A fitted model's guesses

[ML-r2SCAN+rVV10] Ba2P7I (P2_1/m): predicted smallest direct gap including spin–orbit coupling (SOC) = 1.97 eV
[ML-HSE06] TiCu2Ra2S5 (C2/m): predicted smallest direct gap including spin–orbit coupling (SOC) = 0.93 eV
[ML-r2SCAN+rVV10] ReCsBCl3 (Pm): predicted smallest direct gap including spin–orbit coupling (SOC) = 1.40 eV
[ML-r2SCAN+rVV10] BiTl4CeLaSe7 (P2/m): predicted smallest direct gap including spin–orbit coupling (SOC) = 0.32 eV